Machine-learning estimates, not calculations

* C2/m AlNbO₄(201̄) grown on I4/mmm SnF₄(001): ML-r2SCAN+rVV10 work per unit area to separate the interface into two free surfaces 0.22 J m-2
* Fm3̄m La(110) grown on P4̄m2 Si₃Ge(112) [diamond structure (110)]: ML-r2SCAN+rVV10 (remark: this method failed a lab check: work of separation) work per unit area to separate the interface into two free surfaces 3.12 J m-2